Estimates, from a fitted model

Columns: ML-estimated atomic volume [Å³ per atom]; ML-estimated Young's modulus [GPa]; ML-estimated bulk modulus [GPa]
Cu2Zr5N8 | 12.16 240 195
GaNaF4 | 12.54 59 51
KSe4 | 30.2 19 13.0
WZrMn | 16.69 200 186
O9H4Cl0.2N1.8SeTe | 11.85 27 20.6
CdH7C6I2ReO | 15.33 16 12.3
IrNaI7 | 38.1 16 12.9
V4LuBaK3O14 | 16.70 57 44.5